Machine-learning estimates for possibly hypothetical materials (not calculations):

formula; symmetry; case; theory; remark; result
cubic LaZn(110)/tetragonal La₂O₂Te(103) interface; -; -; ML-r2SCAN+rVV10 with HSE06 band edges; this method failed a lab check; n-type SBH 0.80 eV
In0.25Ga0.75As/In0.8125Al0.1875As on GaSb(001); -; -; ML-HSE06 with spin–orbit coupling; this method failed a lab check; ΔE_c (In₀.₈₁₂₅Al₀.₁₈₇₅As relative to In₀.₂₅Ga₀.₇₅As) 0.15 eV
glassy Ta₄₈Zr₄₄H₈ (ρ = 2.315 g/cm³); -; -; ML-r2SCAN+rVV10; a learned potential made the glass; per-atom formation energy 0.22 eV/atom
monoclinic bismuth(III) phosphate; P2₁/c; -; ML-r2SCAN; -; high-frequency dielectric constant ε_∞ (r2SCAN) 4.13
glassy Si₆₃Te₂₈Sn₉; -; -; ML-r2SCAN with HSE06's shift; "a learned potential made the glass; this method failed a lab check"; predicted Tauc optical gap 0.80 eV
rhombohedral Ni1 Rb6 Si2(011̄2) surface; R3̄m; -; ML-r2SCAN; -; E_vac − E_F 1.81 eV
rhombohedral yttrium orthoaluminate; R3̄c; Al vacancy, at the chemical potential limit most favorable to the defect; ML-r2SCAN with HSE06 band edges; further charges may be stable; formation energy with the Fermi level at midgap -0.01 eV
junction between Al₀.₀₆₂₅Ga₀.₉₃₇₅As₀.₅₆₂₅Sb₀.₄₃₇₅ and InAlAs (In fraction 0.75), (001) orientation, at the in-plane lattice constant of GaAs₀.₇₅Sb₀.₂₅; -; -; ML-HSE06 with spin–orbit coupling; this method failed a lab check; ΔE_c (In₀.₇₅Al₀.₂₅As relative to Al₀.₀₆₂₅Ga₀.₉₃₇₅As₀.₅₆₂₅Sb₀.₄₃₇₅) -0.38 eV
junction between SiGe (Ge fraction 0.25) and Si₀.₈₇₅Ge₀.₀₃₁₂₅Ir₀.₀₉₃₇₅, (001) orientation, at the in-plane lattice constant of Ge; -; -; ML-HSE06 with spin–orbit coupling; this method failed a lab check; ΔE_v (Si₀.₇₅Ge₀.₂₅ relative to Si₀.₈₇₅Ge₀.₀₃₁₂₅Ir₀.₀₉₃₇₅) 0.08 eV
junction between In₀.₈₇₅Al₀.₁₂₅P₀.₉₃₇₅Sb₀.₀₆₂₅ and InAlP (In fraction 0.5), (110) orientation, at the in-plane lattice constant of In₀.₁₈₇₅Al₀.₈₁₂₅P; -; -; ML-HSE06 with spin–orbit coupling; this method failed a lab check; ΔE_v (In₀.₈₇₅Al₀.₁₂₅P₀.₉₃₇₅Sb₀.₀₆₂₅ relative to In₀.₅Al₀.₅P) 0.67 eV
orthorhombic Ra3 S15 Sr2 Zr5; Pnma; K on the Ra site, at the chemical potential limit most favorable to the defect; ML-r2SCAN+rVV10 with HSE06 band edges; further charges may be stable; formation energy with the Fermi level at midgap 0.22 eV
tetragonal Hg1 Mg3 Te4(102) surface; I4̄2m; -; ML-r2SCAN; -; IP 5.87 eV
glassy TiO₂/Al₂O₃-doped SiO₂ (12.8 mol% TiO₂ and 6.4 mol% Al₂O₃); -; -; ML-r2SCAN; a learned potential made the glass; ΔE_form -2.96 eV/atom
NiTeSi homobilayer; -; -; ML-r2SCAN+rVV10; this method failed a lab check; ideal work of separation 0.461 J/m^2
Fe10O11; P-1; (11-1) surface, from the bulk band edges; ML-r2SCAN+U; -; IP 4.44 eV
In0.125Ga0.875As/In0.875Al0.0625Ga0.0625As on In0.5625Al0.4375P(001); -; -; ML-HSE06 with spin–orbit coupling; this method failed a lab check; ΔE_v (In₀.₁₂₅Ga₀.₈₇₅As relative to In₀.₈₇₅Al₀.₀₆₂₅Ga₀.₀₆₂₅As) -0.21 eV